At the ML-r2SCAN+rVV10 level, O11 Pb1 Si1 U3 (R-3) (T = 300 K) shows an isotopically pure lattice thermal conductivity of 3.1 W m-1 K-1.
At the ML-r2SCAN+rVV10 level, As1 Ba1 Ca1 Sb1 Zn1 (Cmc2_1) (T = 300 K) shows an isotopically pure lattice thermal conductivity of 1.8 W m-1 K-1.
At the ML-r²SCAN level, BaAlIO6 (P312) (at 300 K) shows an isotopically pure lattice thermal conductivity of 7 W m-1 K-1.
According to ML-r²SCAN, Li2MnSnO4 (Pc) has a mean κ_lat at 300 K with no phonon–isotope scattering (r2SCAN phonon BTE) of 10 W m-1 K-1.
At the ML-r²SCAN level, Li3TlGeSe7 (P-1) shows a mean κ_lat at 300 K with no phonon–isotope scattering (r2SCAN phonon BTE) of 0.5 W m-1 K-1.
At the ML-r²SCAN level, ScIn(BO3)2 (R-3) shows a mean κ_lat at 300 K with no phonon–isotope scattering (r2SCAN phonon BTE) of 14 W m-1 K-1.
At the ML-r²SCAN level, As2 O6 Sr1 (C2/c) (T = 300 K) shows an isotopically pure lattice thermal conductivity of 2.8 W m-1 K-1.
At the ML-r²SCAN level, Ba2Al2Si2S5 (Pmn21) (at 300 K) shows an isotopically pure lattice thermal conductivity of 2.1 W m-1 K-1.
At the ML-r²SCAN level, As1 Rb1 Se1 Zr1 (R3m) (T = 300 K) shows an isotopically pure lattice thermal conductivity of 3 W m-1 K-1.
At the ML-r2SCAN+rVV10 level, Pb1 Se3 Sn1 (Pnma) (T = 300 K) shows an isotopically pure lattice thermal conductivity of 1.1 W m-1 K-1.
According to ML-r²SCAN, In2 O4 Zn1 (Fd-3m) has a mean κ_lat at 300 K with no phonon–isotope scattering (r2SCAN phonon BTE) of 19 W m-1 K-1.
At the ML-r2SCAN+rVV10 level, Al4 Ga1 O16 Sc3 Zn4 (I-4) shows a mean κ_lat at 300 K with no phonon–isotope scattering (r2SCAN phonon BTE) of 10 W m-1 K-1.
According to ML-r²SCAN, Se4 Sr2 Zr1 (Cmmm) has a mean κ_lat at 300 K with no phonon–isotope scattering (r2SCAN phonon BTE) of 2.9 W m-1 K-1.
According to ML-r²SCAN, KLiO (Pnma) (at 300 K) has an isotopically pure lattice thermal conductivity of 2.8 W m-1 K-1.
At the ML-r2SCAN+U level, Bi2MgTiO6 (R32) (at 300 K) shows an isotopically pure lattice thermal conductivity of 2.1 W m-1 K-1.
According to ML-r2SCAN+rVV10, Ag1 In1 Se4 Sn1 (I-4) (T = 300 K) has an isotopically pure lattice thermal conductivity of 1.9 W m-1 K-1.
According to ML-r²SCAN, F22 K2 Mg2 Ni5 (P2_1/c) (T = 300 K) has an isotopically pure lattice thermal conductivity of 1.6 W m-1 K-1.
At the ML-r²SCAN level, Ba1 Ca2 F2 Ge2 O6 (Cmcm) (T = 300 K) shows an isotopically pure lattice thermal conductivity of 2.6 W m-1 K-1.
At the ML-r2SCAN+rVV10 level, Ga4 Se11 Zr3 (Aem2) (T = 300 K) shows an isotopically pure lattice thermal conductivity of 2.5 W m-1 K-1.
At the ML-r2SCAN+U level, Ca3 O8 Ti1 (P1) (T = 300 K) shows an isotopically pure lattice thermal conductivity of 4 W m-1 K-1.
According to ML-r2SCAN+rVV10, S3 Sb2 (R-3m) has a mean κ_lat at 300 K with no phonon–isotope scattering (r2SCAN phonon BTE) of 1.8 W m-1 K-1.
At the ML-r²SCAN level, Ce10 Mg3 Mn2 S10 Te10 (P-1) (T = 300 K) shows an isotopically pure lattice thermal conductivity of 1.2 W m-1 K-1.
At the ML-r²SCAN level, Ga6 Ge3 Mg3 O20 V1 (Cc) (temperature: 300) shows a mean κ_lat at 300 K with no phonon–isotope scattering (r2SCAN phonon BTE) of 7 W m-1 K-1.
At the ML-r2SCAN+rVV10 level, Ba3 S2 Te1 (Immm) (T = 300 K) shows an isotopically pure lattice thermal conductivity of 4 W m-1 K-1.